Approximate values from a learned model for materials that may not exist (not simulated directly):

ML-r2SCAN+rVV10 gives La<sub>5</sub>Ca<sub>2</sub>O<sub>3</sub>N<sub>4</sub> (No. 139) a formation energy per atom of -2.3 eV atom⁻¹.
ML-r2SCAN+rVV10 predicts that BiTi<sub>6</sub>Am<sub>3</sub>Fr<sub>2</sub>Cl<sub>8</sub> (No. 166) has a formation energy per atom of -1.5 eV atom⁻¹.
ML-r2SCAN predicts that CuPt<sub>2</sub>Ca<sub>3</sub> (No. 62) has a formation energy per atom of -0.7 eV atom⁻¹.
ML-BEEF-vdW predicts that Ba<sub>6</sub>MgHfLa<sub>6</sub>O<sub>18</sub> (No. 148) has a formation energy per atom of -3.2 eV atom⁻¹.
ML-r2SCAN0 predicts that In<sub>4</sub>Sc<sub>9</sub>Y<sub>3</sub>O<sub>24</sub> (No. 148) has a formation energy per atom of -3.4 eV atom⁻¹.
ML-r2SCAN predicts that Au<sub>2</sub>Ag<sub>6</sub>Al<sub>7</sub>Ca<sub>6</sub> (No. 194) has a formation energy per atom of -0.4 eV atom⁻¹.
ML-r2SCAN predicts that LaGaWO6 (P21/m) has a formation energy per atom of -2.7 eV atom⁻¹.
ML-r2SCAN+rVV10 gives Ge<sub>7</sub>S<sub>12</sub>F<sub>4</sub> (No. 81) a formation energy per atom of -0.9 eV atom⁻¹.
ML-r2SCAN+rVV10 gives Zn<sub>3</sub>LaSb<sub>3</sub> (No. 194) a formation energy per atom of -0.5 eV atom⁻¹.
ML-r2SCAN+rVV10 predicts that AgYO<sub>2</sub> (No. 8) has a formation energy per atom of -2.5 eV atom⁻¹.
ML-r2SCAN gives Pd<sub>7</sub>YTe<sub>2</sub> (No. 107) a formation energy per atom of -0.5 eV atom⁻¹.
ML-r2SCAN+rVV10 predicts that SrGdAgTe3 (Cmcm) has a formation energy per atom of -1.4 eV atom⁻¹.